Within ML-r2SCAN with hybrid band edges, amorphous Si0.6Nb0.4O2.2 on AlGaAs2 (remark: a learned potential made the glass; this method failed a lab check) is found to have an electron barrier of 0.45 eV.